Surrogate-model predictions

wurtzite GaN [P63mc], In on Ga's site next to W on Ga's site by estimated HSE06 hybrid DFT -> binding energy (positive if they attract) (In_Ga(0) + W_Ga(+2) → In_Ga–W_Ga(+2)) 0.05 eV
magnesium monoxide, chlorine–beryllium complex (Cl_O–Be_Mg) by estimated HSE06 hybrid DFT -> binding energy (positive if they attract) (Fermi level at the valence band's top) 0.63 eV
indium monophosphide, phosphorus–zirconium complex (P_i–Zr_In) by ML-estimated HSE06 hybrid DFT -> binding energy (positive if they attract) (Zr_In(+1) + P_i(0) → Zr_In–P_i(+1)) 0.46 eV
beta-gallia, zinc–boron complex (Zn_Ga–B_Ga) by ML-predicted HSE06 hybrid DFT -> binding energy (positive if they attract) (Fermi level at the conduction band's bottom) 0.17 eV
hafnium zirconate [Pc], selenium–magnesium complex (Se_O–Mg_Hf), ordered alloy structure by estimated HSE06 hybrid DFT -> binding energy (positive if they attract) (Mg_Hf(0) + Se_O(+4) → Mg_Hf–Se_O(+4)) 3.91 eV
4H-SiC [P63mc], Bi on Si's site next to Bi on Si's site by ML-predicted HSE06 hybrid DFT -> binding energy (positive if they attract) (Bi_Si(-1) + Bi_Si(+1) → Bi_Si–Bi_Si(0)) 0.45 eV
elemental silicon, iron–fluorine complex (Fe_i–F_i) by surrogate HSE06 hybrid DFT -> binding energy (positive if they attract) (F_i(+1) + Fe_i(+1) → F_i–Fe_i(+2)) -0.18 eV
cubic Sc2O3 [Ia-3], B on Sc's site next to Fe on Sc's site by estimated HSE06 hybrid DFT -> binding energy (positive if they attract) (B_Sc(+1) + Fe_Sc(+2) → B_Sc–Fe_Sc(+3)) 0.23 eV
zinc-blende AlAs [F-43m], Ca on Al's site next to Ti on Al's site by surrogate HSE06 hybrid DFT -> binding energy (positive if they attract) (Ca_Al(-1) + Ti_Al(+1) → Ca_Al–Ti_Al(0)) 0.51 eV
molybdenite (molybdenum(IV) sulfide) [P63/mmc], yttrium–tungsten complex (Y_Mo–W_Mo) by surrogate HSE06 hybrid DFT -> binding energy (positive if they attract) (W_Mo(0) + Y_Mo(-2) → W_Mo–Y_Mo(-2)) -0.03 eV
cubic yttrium(III) oxide [Ia-3], magnesium–aluminum complex (Mg_Y–Al_Y) by ML-HSE06 hybrid DFT -> binding energy (positive if they attract) (between neutral defects) 0.56 eV
ferroelectric orthorhombic hafnium dioxide, lanthanum–indium complex (La_Hf–In_Hf) by ML-HSE06 hybrid DFT -> binding energy (positive if they attract) (In_Hf(0) + La_Hf(0) → In_Hf–La_Hf(0)) 0.91 eV
rutile tin(IV) oxide, lithium–tungsten complex (Li_i–W_Sn) by ML-HSE06 hybrid DFT -> binding energy (positive if they attract) (Fermi level at mid-gap) -0.6 eV
zinc monoxide, hafnium–germanium complex (Hf_Zn–Ge_Zn) by ML-HSE06 hybrid DFT -> binding energy (positive if they attract) (Ge_Zn(0) + Hf_Zn(+2) → Ge_Zn–Hf_Zn(+2)) 0.23 eV
zinc telluride, sulfur–nitrogen complex (S_Te–N_Te) by ML-HSE06 hybrid DFT -> binding energy (positive if they attract) (N_Te(-1) + S_Te(0) → N_Te–S_Te(-1)) 0.04 eV
cubic diamond (carbon), bismuth–arsenic complex (Bi_C–As_C) by ML-estimated HSE06 hybrid DFT -> binding energy (positive if they attract) (As_C(+1) + Bi_C(0) → As_C–Bi_C(+1)) -1.37 eV
monoclinic zirconium oxide [P21/c], niobium–barium complex (Nb_Zr–Ba_Zr) by ML-predicted HSE06 hybrid DFT -> binding energy (positive if they attract) (Ba_Zr(+1) + Nb_Zr(+1) → Ba_Zr–Nb_Zr(+2)) 0.16 eV
beta-trisilicon tetranitride, selenium–boron complex (Se_N–B_Si) by estimated HSE06 hybrid DFT -> binding energy (positive if they attract) (Fermi level at the conduction band's bottom) 0.19 eV
c-boron nitride, iron–carbon complex (Fe_B–C_N) by estimated HSE06 hybrid DFT -> binding energy (positive if they attract) (Fermi level at the conduction band's bottom) -1.09 eV
zinc-blende ZnSe [F-43m], Ga on Zn's site next to Si on Se's site by ML-predicted HSE06 hybrid DFT -> binding energy (positive if they attract) (Ga_Zn(+1) + Si_Se(-2) → Ga_Zn–Si_Se(-1)) 1.37 eV
zinc-blende SiGe [F-43m], interstitial Ni next to interstitial Ni, an ordered alloy by ML-estimated HSE06 hybrid DFT -> binding energy (positive if they attract) (Ni_i(0) + Ni_i(+1) → Ni_i–Ni_i(+1)) 0.19 eV
hafnon (hafnium(IV) silicate), scandium–lanthanum complex (Sc_Si–La_Hf) by estimated HSE06 hybrid DFT -> binding energy (positive if they attract) (La_Hf(+1) + Sc_Si(+1) → La_Hf–Sc_Si(+2)) 0.14 eV
alpha-calcium difluoride, tin–carbon complex (Sn_Ca–C_F) by ML-estimated HSE06 hybrid DFT -> binding energy (positive if they attract) (C_F(-2) + Sn_Ca(-2) → C_F–Sn_Ca(-4)) 0.15 eV
low quartz (silicon(IV) oxide), hydrogen–tellurium complex (H_i–Te_O) by ML-estimated HSE06 hybrid DFT -> binding energy (positive if they attract) (between neutral defects) 0.83 eV